Estimated by a model fitted to DFT

SiC (space group P63mc), W migration by the interstitial mechanism, 4H, charge +1 by ML-estimated r²SCAN => migration barrier 2.3 eV